## amorphous tantalum zinc oxide (Ta0.52Zn0.48O1.78)
ML-r²SCAN results
remark: a learned potential made the glass
static dielectric constant: 17.1

## Hf2 N3 Ti1 in No. 62, neutral V_N center, nitrogen-rich environment
ML-r²SCAN results
formation energy: 3.26 eV

## Bi1 Hf2 N3 Sb2 Zr4 in No. 11
ML-HSE results
predicted band gap: 0.00 eV

## (310) Bi23 Mg12 Sb2 surface in No. 220
an ML model of the study of adsorption in HSE06 (starting from r2SCAN's structures) results
adsorption energy of O by HSE06: -0.34 eV

## single-layer lead iodide supported on gold(100)
ML-r2SCAN+rVV10 results
unrelaxed work of separation: 0.44 J/m²

## C8 Lu1 Ta1 Ti3 W3 in No. 156
ML-r²SCAN results
formation energy: -0.61 eV/atom

## Al9 Co2 K1 in No. 191, neutral V_Al center, aluminum-rich environment
ML-r²SCAN results
formation energy: 2.15 eV

## Sr3Ir2In9 in R-3m, (10-17) surface
ML-r²SCAN results
surface energy: 0.79 J/m2

## La10V6Zn9Cr12Si8N9 in C2/c
ML-r²SCAN results
plasma frequency: 1.04 eV

## Ga4 In8 P9 Sb3 in No. 4
ML-r2SCANh results
static dielectric constant: 13.0

## interface of LaxBi1−xInO3 (x = 0.5) with lead titanate (substrate: BaSnO3(001))
an ML model of a dielectric-dependent hybrid with spin–orbit coupling results
remark: this method failed a lab check
hole barrier from the first layer into the second: -0.36 eV

## Ag1 Ca2 In3 in No. 25
ML-r²SCAN results
formation energy: -0.49 eV/atom

## Ta3Al/amorphous alumina interface
ML-r²SCAN results
remark: a learned potential made the glass; this method failed a lab check
effective work function: 3.80 eV

## Cs3Cu3P2 in P21/m, (10-1) surface
ML-r2SCAN+rVV10 results
ionization energy: 1.67 eV

## La3 O20 Th3 U4 in No. 12
ML-r2SCAN+U results
mean electron effective mass: 7.1 m_e

## Ag1 O4 P1 Zn1 in No. 14, Li_Zn center, in the growth limit that most favours this defect
ML-r2SCAN with HSE06 band edges results
remark: further charges may be stable
formation energy with Fermi level in mid gap: 0.44 eV